Estimates for ideal, clean interfaces

1. I4/mmm La2BiO2(101) on Cmcm CrB(010): surrogate r2SCAN+rVV10 W_sep 2.02 J/m2
2. hexagonal BaAg5(0001) grown on orthorhombic ScAlN2(010) [wurtzite (10-10)]: surrogate r2SCAN+rVV10 (remark: this method failed a lab check: work of separation) W_sep 1.62 J/m2
3. trigonal tantalum hemicarbide (10-10) grown on orthorhombic RbO(011): surrogate r2SCAN+rVV10 (remark: this method failed a lab check: work of separation) W_sep 2.37 J/m2
4. cubic Pd3Sn(100) grown on tetragonal tungsten disilicide (110): surrogate r2SCAN+rVV10 W_sep 4.08 J/m2
5. tetragonal Hf5Te4(110) grown on cubic erbium antimonide (100): surrogate r2SCAN+rVV10 W_sep 0.83 J/m2
6. rhombohedral gallium oxide (0001) grown on antifluorite sodium telluride (111): surrogate r2SCAN+rVV10 W_sep 1.45 J/m2
7. P42/mnm GeO2(110) on Fm-3m PbTe(110): surrogate r2SCAN+rVV10 W_sep 0.68 J/m2
8. bct indium(001) grown on CuAu-I-type platinum manganese (101): surrogate r2SCAN+rVV10 W_sep 2.09 J/m2
9. tetragonal molybdenum dioxide (101) grown on tetragonal Zr3GeO8(101): surrogate r2SCAN+rVV10 (remark: this method failed a lab check: work of separation) W_sep 2.31 J/m2
10. I4/mcm Hf2Si(211) on C2/m TaSb2(20-1): surrogate r2SCAN+rVV10 W_sep 2.32 J/m2
11. monoclinic Ni5Ge3(100) grown on hexagonal lanthanum(0001): surrogate r2SCAN+rVV10 W_sep 3.16 J/m2
12. hexagonal Nb3Se4(11-20) grown on tetragonal Hf3Si2(100): surrogate r2SCAN+rVV10 W_sep 1.95 J/m2
13. face-centered cubic gold(111) grown on rhombohedral perovskite LaCuO3(11-20): surrogate r2SCAN+rVV10 W_sep 1.39 J/m2
14. face-centered cubic gold(111) grown on wolframite-type indium niobate (110): surrogate r2SCAN+rVV10 (remark: this method failed a lab check: work of separation) W_sep 0.79 J/m2
15. cubic ScPt3(111) grown on orthorhombic osmium diphosphide (010): surrogate r2SCAN+rVV10 (remark: this method failed a lab check: work of separation) W_sep 3.6 J/m2
16. orthorhombic BaPd(010) grown on CuAu-I-type platinum manganese (001): surrogate r2SCAN+rVV10 W_sep 1.8 J/m2
17. hexagonal yttrium disilicide (10-11) grown on B2 HoHg(100): surrogate r2SCAN+rVV10 W_sep 2.35 J/m2
18. tetragonal CoGa3(001) grown on cubic SnF3(100): surrogate r2SCAN+rVV10 (remark: this method failed a lab check: work of separation) W_sep 0.97 J/m2
19. hexagonal niobium diselenide (0001) grown on cubic TiIr3(100): surrogate r2SCAN+rVV10 W_sep 2.57 J/m2
20. orthorhombic LiC(011) grown on hafnium oxide (010) (Pbca): surrogate r2SCAN+rVV10 W_sep 1.51 J/m2
21. tetragonal niobium tetratelluride (100) grown on orthorhombic Ag2GeS3(100): surrogate r2SCAN+rVV10 (remark: this method failed a lab check: work of separation) W_sep 0.36 J/m2
22. monoclinic Cu6Sn5(110) grown on orthorhombic SrCaSi(001): surrogate r2SCAN+rVV10 (remark: this method failed a lab check: work of separation) W_sep 1.68 J/m2
23. cubic yttrium dodecaboride (111) grown on rhombohedral Ti8C5(0001): surrogate r2SCAN+rVV10 W_sep 7.99 J/m2
24. Fm-3m NaBr(100) on P63mc CdS(10-10): surrogate r2SCAN+rVV10 W_sep 0.3 J/m2
25. I4/mmm NbGa3(001) on P63/mmc Co(10-11): surrogate r2SCAN+rVV10 W_sep 3.85 J/m2
26. P42/mnm MgH2(100) on P42/ncm AuBr(001): surrogate r2SCAN+rVV10 W_sep 0.13 J/m2
27. rhombohedral Ti5Al2C3(0001) grown on monoclinic ditellurium pentoxide (001): surrogate r2SCAN+rVV10 (remark: this method failed a lab check: work of separation) W_sep 3.94 J/m2
28. NaCl-type indium monotelluride (100) grown on trigonal magnesium antimonide (10-11): surrogate r2SCAN+rVV10 (remark: this method failed a lab check: work of separation) W_sep 0.55 J/m2
29. face-centered cubic palladium(100) grown on cuprite cuprous oxide (111): surrogate r2SCAN+rVV10 (remark: this method failed a lab check: work of separation) W_sep 2.19 J/m2
30. tetragonal barium tungstate (001) grown on cubic calcium oxide (100): surrogate r2SCAN+rVV10 W_sep 0.66 J/m2
31. R-3 La4Ti3O12(0001) on Pnna BiNbO4(010): surrogate r2SCAN+rVV10 W_sep 1.01 J/m2
32. F-43m LiZnN(110) on Cmcm Ca3VN3(001): surrogate r2SCAN+rVV10 W_sep 1.52 J/m2